Estimated by a model fitted to DFT

## AuSn (101̄1) (P6₃/mmc) grown on KO (010) (Cmce)
surrogate r²SCAN+rVV10 results
remark: this method failed a lab check: work of separation
work per unit area to separate the interface into two free surfaces: 0.62 J/m2

## Ti₃AlC (100) (Pm3̄m) grown on CaH₂ (001) (Pnma)
surrogate r²SCAN+rVV10 results
remark: this method failed a lab check: work of separation
work per unit area to separate the interface into two free surfaces: 1.31 J/m2

## YMg (100) (Pm3̄m) grown on Nb₂GaC (0001) (P6₃/mmc)
surrogate r²SCAN+rVV10 results
work per unit area to separate the interface into two free surfaces: 2.99 J/m2

## Pm-3m YPt3(110) on F-43m CuI(110)
surrogate r²SCAN+rVV10 results
remark: this method failed a lab check: work of separation
work per unit area to separate the interface into two free surfaces: 1.66 J/m2

## AuSn (101̄1) (P6₃/mmc) grown on AlInP₂ (100) (P4̄m2) [zincblende (110)]
surrogate r²SCAN+rVV10 results
remark: this method failed a lab check: work of separation
work per unit area to separate the interface into two free surfaces: 1.01 J/m2

## R-3m Sb2Te3(0001) on Fm-3m SnTe(111)
surrogate r²SCAN+rVV10 results
work per unit area to separate the interface into two free surfaces: 0.45 J/m2

## PrCd (111) (Pm3̄m) grown on Al (100) (Fm3̄m)
surrogate r²SCAN+rVV10 results
work per unit area to separate the interface into two free surfaces: 1.89 J/m2

## AgInSe₂ (101) (I4̄2d) grown on HfPdSn (110) (F4̄3m)
surrogate r²SCAN+rVV10 results
work per unit area to separate the interface into two free surfaces: 1.74 J/m2

## InBi (102) (P4/nmm) grown on Cu (100) (Fm3̄m)
surrogate r²SCAN+rVV10 results
work per unit area to separate the interface into two free surfaces: 1.5 J/m2

## PdCoO₂ (0001) (R3̄m) grown on AlB₂ (0001) (P6/mmm)
surrogate r²SCAN+rVV10 results
work per unit area to separate the interface into two free surfaces: 5.91 J/m2

## NiSb₂ (010) (Pnnm) grown on KF (100) (Fm3̄m)
surrogate r²SCAN+rVV10 results
remark: this method failed a lab check: work of separation
work per unit area to separate the interface into two free surfaces: 0.22 J/m2

## MgPd (111) (Pm3̄m) grown on TiSi₂ (021) (Cmcm)
surrogate r²SCAN+rVV10 results
work per unit area to separate the interface into two free surfaces: 3.03 J/m2

## InGaAs₂ (100) (P4̄m2) [zincblende (110)] grown on FeP₂ (101) (Pnnm)
surrogate r²SCAN+rVV10 results
work per unit area to separate the interface into two free surfaces: 1.31 J/m2

## NbGe₂ (101̄0) (P6₂22) grown on SrY₂O₄ (001) (Pnma)
surrogate r²SCAN+rVV10 results
remark: this method failed a lab check: work of separation
work per unit area to separate the interface into two free surfaces: 1.54 J/m2

## TiO (001) (C2/m) grown on ScAlN₂ (100) (Pmc2₁) [wurtzite (11-20)]
surrogate r²SCAN+rVV10 results
remark: this method failed a lab check: work of separation
work per unit area to separate the interface into two free surfaces: 2.5 J/m2

## Pd₁₃Te₃ (111) (Fd3̄m) grown on TaGe₂ (0001) (P6₂22)
surrogate r²SCAN+rVV10 results
work per unit area to separate the interface into two free surfaces: 3.43 J/m2

## F-43m GaSb(100) on Pnnm PtO2(110)
surrogate r²SCAN+rVV10 results
work per unit area to separate the interface into two free surfaces: 2.08 J/m2

## P-3m1 ZrSe2(0001) on R-3m Cs2O(0001)
surrogate r²SCAN+rVV10 results
work per unit area to separate the interface into two free surfaces: 0.49 J/m2

## Nb₂O₅ (001) (C2/c) grown on AlN (101̄0) (P6₃mc)
surrogate r²SCAN+rVV10 results
work per unit area to separate the interface into two free surfaces: 1.6 J/m2

## Fm-3m Pt(111) on Pm-3n Mo3Si(100)
surrogate r²SCAN+rVV10 results
work per unit area to separate the interface into two free surfaces: 4.91 J/m2

## Ce (001) on top of Sc₂Si₂O₇ (110) (thortveitite type)
surrogate r²SCAN+rVV10 results
remark: this method failed a lab check: a work of adhesion's change between two substrates
reversible work per unit area to separate the interface into two free surfaces: 1.3 J/m2

## Ga₂AsP (100) (P4̄m2) [zincblende (110)] grown on SrZn₂P₂ (0001) (P3̄m1)
surrogate r²SCAN+rVV10 results
work per unit area to separate the interface into two free surfaces: 0.68 J/m2

## PrMg₂ (110) (Fd3̄m) grown on NaBr (100) (Fm3̄m)
surrogate r²SCAN+rVV10 results
remark: this method failed a lab check: work of separation
work per unit area to separate the interface into two free surfaces: 0.43 J/m2

## TaS₂ (0001) (P6₃/mmc) grown on Co₂B (110) (I4/mcm)
surrogate r²SCAN+rVV10 results
work per unit area to separate the interface into two free surfaces: 2.24 J/m2